# ML estimates for possibly hypothetical materials (not first-principles results)

Ba2SrY2Zn5O11 (211) (No. 216) (from the bulk band edges) was studied in ML-DFT-r2SCAN, where its ionization energy equals 4.7 eV.
Within ML-DFT-HSE06, the (10-1) surface of ZnSO4·H2O (C2/c) (from the bulk band edges) is found to have an ionization energy of 9.0 eV.
Within ML-DFT-HSE06, Ca5As4 (150) (No. 64) (from the bulk band edges) is found to have an ionization energy of 3.5 eV.
Within ML-r2SCAN+U, the (101) surface of Sr2CuTaO6 (I4/mmm) (from the bulk band edges) is found to have an ionization energy of 5.5 eV.
AgGa4AlTe8 (101) (No. 111) (from the bulk band edges) was studied in ML-r2SCAN+rVV10, where its ionization energy equals 5.2 eV.
NiPuF6 (2-1-13) (No. 148) (from the bulk band edges) was studied in ML-r2SCAN+U, where its ionization energy equals 8.5 eV.
CuCd2GaS4 (110) (No. 121) (from the bulk band edges) was studied in ML-r2SCAN+rVV10, where its ionization energy equals 5.5 eV.
Mg2FeO3 (101) (No. 8) (from the bulk band edges) was studied in ML-r2SCAN+U, where its ionization energy equals 3.6 eV.
Within ML-DFT-HSE06, bismuth orthovanadate (112) (No. 63) (from the bulk band edges) is found to have an ionization energy of 7.9 eV.
C16H12BrNO2 (001) (No. 2) (from the bulk band edges) was studied in ML-DFT-HSE06, where its ionization energy equals 5.8 eV.
Within ML-DFT-HSE06, platinum(IV) oxide (001) (No. 12) (from the bulk band edges) is found to have an ionization energy of 8.5 eV.
Ba3In2O5F2 (001) (No. 139) (from the bulk band edges) was studied in ML-DFT-r2SCAN, where its ionization energy equals 3.3 eV.
SrCa2(GaO3)2 (103) (No. 121) (from the bulk band edges) was studied in ML-DFT-r2SCAN, where its ionization energy equals 5.2 eV.
calcium peroxide (010) (No. 14) (from the bulk band edges) was studied in ML-DFT-r2SCAN, where its ionization energy equals 4.7 eV.
Within ML-DFT-HSE06, YScGaSbO7 (110) (No. 46) (from the bulk band edges) is found to have an ionization energy of 7.7 eV.
MgInON (100) (No. 29) (from the bulk band edges) was studied in ML-DFT-r2SCAN, where its ionization energy equals 5.4 eV.
Within ML-DFT-r2SCAN, Cs6Rb2HfSnO8 (001) (No. 4) (from the bulk band edges) is found to have an ionization energy of 2.5 eV.
CuCrZrSe4 (110) (No. 74) (from the bulk band edges) was studied in ML-DFT-HSE06, where its ionization energy equals 5.5 eV.
hafnium tungstate (11-1) (No. 15) (from the bulk band edges) was studied in ML-DFT-r2SCAN, where its ionization energy equals 8.8 eV.
The (11-21) surface of YSiBO5 (P31) (from the bulk band edges) was studied in ML-DFT-r2SCAN, where its ionization energy equals 7.7 eV.
barium hexafluoropalladate (01-18) (No. 166) (from the bulk band edges) was studied in ML-DFT-r2SCAN, where its ionization energy equals 9.0 eV.
Within ML-DFT-HSE06, CaMgCuSe2F (11-23) (No. 194) (from the bulk band edges) is found to have an ionization energy of 4.9 eV.
Within ML-DFT-HSE06, Ca3NdScO6 (001) (No. 15) (from the bulk band edges) (remark: 4f levels left out) is found to have an ionization energy of 5.7 eV.
Within ML-DFT-HSE06, the (111) surface of Ra2UO2(PO4)2 (P-1) (from the bulk band edges) is found to have an ionization energy of 7.9 eV.
Within ML-DFT-HSE06, the (100) surface of C5H5NIBr (Pbam) (from the bulk band edges) is found to have an ionization energy of 6.1 eV.
The (10-11) surface of Sr9Ni7O21 (R-3c) (from the bulk band edges) was studied in ML-DFT-HSE06, where its ionization energy equals 5.5 eV.
M-fergusonite dysprosium tantalate (110) (from the bulk band edges) was studied in ML-DFT-r2SCAN (remark: 4f levels left out), where its ionization energy equals 5.7 eV.
Ba2UO2(AsO4)2 (001) (No. 2) (from the bulk band edges) was studied in ML-DFT-r2SCAN, where its ionization energy equals 7.1 eV.
The (101) surface of KHgCl3 (Pnma) (from the bulk band edges) was studied in ML-DFT-HSE06, where its ionization energy equals 7.6 eV.
Within ML-r2SCAN+rVV10, CaMnH4S8O28 (100) (No. 6) (from the bulk band edges) is found to have an ionization energy of 8.1 eV.
Within ML-DFT-HSE06, SrGd3Bi3SeO13 (112) (No. 63) (from the bulk band edges) is found to have an ionization energy of 5.9 eV.
Within ML-DFT-HSE06, KTlMgSnO4 (11-20) (No. 161) (from the bulk band edges) is found to have an ionization energy of 6.3 eV.